ML-r²SCAN+rVV10 predicts that the FeAs2(010)/Rh2O3(001) interface (remark: this method failed a lab check) has a work of separation of 2.10 J m-2.

ML-r²SCAN+rVV10 predicts that the Bi2GeTe4(0001)/AlAs(100) interface (remark: this method failed a lab check) has a work of separation of 0.41 J m-2.

ML-r²SCAN+rVV10 gives the K2PdCl4(100)/InSe(0001) (P6_3/mmc) interface (remark: this method failed a lab check) a work of separation of 0.14 J m-2.

ML-r²SCAN+rVV10 predicts that the YbPd(110)/LiZn(100) interface (remark: this method failed a lab check) has a work of separation of 1.83 J m-2.

ML-r²SCAN+rVV10 predicts that the Al(111)/LaNbO4(110) interface (remark: this method failed a lab check) has a work of separation of 0.69 J m-2.

ML-r²SCAN+rVV10 gives P63/mmc PtSn(10-10) on Fd-3m Ge(110) (remark: this method failed a lab check) a work of separation of 1.71 J m-2.

ML-r²SCAN+rVV10 predicts that the PdCoO2(01-12)/CuMnAs(100) interface (remark: this method failed a lab check) has a work of separation of 1.86 J m-2.

ML-r²SCAN+rVV10 gives the GdNbO4(110)/Bi2TeO5(100) interface (remark: this method failed a lab check) a work of separation of 1.02 J m-2.

ML-r²SCAN+rVV10 gives the ErSb(100)/tetragonal ZrO2(001) interface (remark: this method failed a lab check) a work of separation of 0.99 J m-2.

ML-r²SCAN+rVV10 gives the Y2O3(110)/Ba4Sb2O(101) interface (remark: this method failed a lab check) a work of separation of 1.07 J m-2.

ML-r²SCAN+rVV10 gives the CaAg(001)/TaAs(001) interface (remark: this method failed a lab check) a work of separation of 2.75 J m-2.

ML-r²SCAN+rVV10 gives F-43m ZnS(110) on P-1 HfZrO4(101) [baddeleyite (-101)] (remark: this method failed a lab check) a work of separation of 0.91 J m-2.